Approximate values from a learned model for known or invented materials

Ca2PtAu (space group P21/m) by ML-r2SCAN => unscreened plasma frequency 4.20 eV
hexagonal Ru₃Th(101̄0) surface (space group P6₃/mmc, no. 194) by ML-r2SCAN => γ_surf 1.76 J/m^2
Ga₀.₈₇₅Al₀.₁₂₅P/Ga₀.₆₂₅Al₀.₃₇₅P heterojunction, pseudomorphic on GaAs(001) by ML-HSE06 + SOC (remark: this method failed a lab check) => Ev(Al₀.₁₂₅Ga₀.₈₇₅P) - Ev(Al₀.₃₇₅Ga₀.₆₂₅P) 0.16 eV
monoclinic GaNdO₁₂Pb₂SrTi₃ (space group P2₁, no. 4), Sb substitutional on Ti by an ML model of the study of a defect (r2SCAN, against HSE06's band edges, with one trapped carrier's self-interaction removed) (remark: further charges may be stable) => formation energy of the defect with the Fermi level at mid-gap, under growth conditions that favour it -0.01 eV
Pnma K2SO4(100) on F-43m ZnS(110) by ML-r2SCAN+rVV10 (remark: this method failed a lab check) => work per unit area to separate the interface into two free surfaces 0.38 J/m^2
Pt3Sn(111) on Ca-ended CaTiO3(010) (orthorhombic perovskite structure) by ML-r2SCAN+rVV10 (remark: this method failed a lab check) => reversible work per unit area to separate the interface into two free surfaces 1.08 J/m^2
amorphous La₀.₇Al₀.₃O₁.₅/Si stack by ML-r2SCAN with hybrid band edges (remark: a learned potential made the glass; this method failed a lab check) => conduction band offset (CBO, La₀.₇Al₀.₃O₁.₅ relative to Si) 1.98 eV
monoclinic Ge₇O₄ (space group C2/m, no. 12), neutral missing O atom, O-rich by ML-r2SCAN => defect formation enthalpy ΔHf 3.81 eV
InSb₀.₀₆₂₅As₀.₉₃₇₅/Al₀.₃₇₅In₀.₆₂₅As heterojunction, pseudomorphic on GaSb(001) by ML-HSE06 + SOC (remark: this method failed a lab check) => Ec(In₀.₆₂₅Al₀.₃₇₅As) - Ec(InAs₀.₉₃₇₅Sb₀.₀₆₂₅) 0.47 eV
Nb₃Zr gate electrode on amorphous Al₂O₃ by ML-r2SCAN (remark: a learned potential made the glass; this method failed a lab check) => metal gate effective work function 3.77 eV
monoclinic AgBiSSe (space group Cc, no. 9) by ML-r2SCAN+rVV10, quasi-harmonic to first order => mean linear thermal expansion coefficient at 300 K from r2SCAN 11.9 ppm/°C
orthorhombic P₂S₆Tl₂ (space group Immm, no. 71), N substitutional on Tl by ML-r2SCAN with HSE06 band edges (remark: further charges may be stable) => E(0/-1) - E_VBM 1.61 eV